Throughout this document, values are a machine-learned model's estimates of what the named functional would produce, not calculations or measurements. Some random noise has been added.

Based on ML-r2SCAN, the dopant segregation energy (best interface site relative to the semiconductor interior, negative if the interface is preferred) for a single P atom replacing Si where CuGa2 meets Si(111) (remark: an idealized interface) is estimated at -0.97 eV.
Next is Ag at an interstitial site at the interface of SrSi on SiGe(110) (remark: an idealized interface), where ML-r2SCAN puts the bulk-to-interface segregation energy at about -2.5 eV.
For reference, the ML-r2SCAN interfacial segregation energy for a single vanadium interstitial located at the Si(110)/PtAl2 boundary (remark: an idealized interface) is -2.70 eV.
What does ML-r2SCAN give for the best-site segregation energy of the Sc (hcp)/SiGe(110) interface with Be substituting for Si (remark: an idealized interface)? about -0.9 eV.
Entry for substitutional Ge where Pt2Ga3 meets Si(111) (remark: an idealized interface): ML-r2SCAN interfacial dopant segregation energy = -0.2 eV.
Based on ML-r2SCAN, the solute segregation energy (energy with the dopant at its preferred interface site less that with it in the semiconductor) for Ag on SiGe(001) with N at an interstitial site at the interface (remark: an idealized interface) is estimated at about -0.95 eV.
Checked the ML-r2SCAN bulk-to-interface transfer energy (dopant energy at the best interface site minus that in the semiconductor) for the YIn3 (relaxed from COD 1539399)/Si(110) heterointerface hosting an interstitial Sc atom (remark: an idealized interface) and got about -2.5 eV.
We consider substitutional Te on the Si site placed at the amorphous Ga2O3-on-Si(001) interface (remark: an idealized interface; a learned potential made the glass), for which the ML-r2SCAN segregation energy (minimum dopant energy over interface sites minus its energy within the semiconductor) is -1.5 eV.
The predicted best-site segregation energy (interface minus semiconductor interior) for the Pt3Ga/Si(001) interface with one Cu atom in an interstitial position (remark: an idealized interface), using ML-r2SCAN, is -1.8 eV.
This section concerns the S_Si substitutional defect at an interface site in the NiSi (MnP type)/SiGe(110) stack (remark: an idealized interface), whose segregation energy (dopant energy at the best interface site minus that inside the semiconductor) in ML-r2SCAN is about -2.2 eV.
Checked the ML-r2SCAN segregation energy (final minus initial energy as the dopant leaves the semiconductor interior for the best interface site) for an interface between ScIr2 and SiGe(110) containing a single Mg atom replacing Si (remark: an idealized interface) and got -1.8 eV.
Result for substitutional S at the plane of contact between Ir2Si (Co2Si type) and Si(111) (remark: an idealized interface), ML-r2SCAN level, interface segregation energy (lowest-energy interface site minus semiconductor bulk site): about -2.22 eV.
Evaluating the segregation energy for an extra C atom between lattice sites sitting between the VIr (relaxed from COD 2310206) film and the Si(111) surface (remark: an idealized interface) with ML-r2SCAN gives -2.19 eV.
For the Zn/SiGe(110) heterointerface hosting Bi on a host lattice site (remark: an idealized interface), the ML-r2SCAN segregation energy per dopant atom is -1.1 eV.
Entry for the S interstitial at the interface of ScGe on Si(001) (remark: an idealized interface): ML-r2SCAN interfacial segregation energy (energy at the preferred interface site, taking the semiconductor interior as zero) = -2.60 eV.
The ML-r2SCAN prediction for the minimum segregation energy (interface minus semiconductor interior, at the most favourable site) of Sb on a host lattice site sitting between the NbPtSi film and the Ge(001) surface (remark: an idealized interface) is about -1.2 eV.
[ML-r2SCAN] The minimum segregation energy (interface minus semiconductor interior, at the most favourable site) for the Ta_i defect at the buried interface of Fe-covered Ge(110) (remark: an idealized interface) is -3.5 eV.
ML-r2SCAN puts the interface segregation energy (referenced to the dopant inside the semiconductor, negative if the best interface site attracts it) for one N atom in an interstitial position at the interface of Si(110) with an overlayer of PtGe2 (CaCl2 type) (remark: an idealized interface) at -2.57 eV.
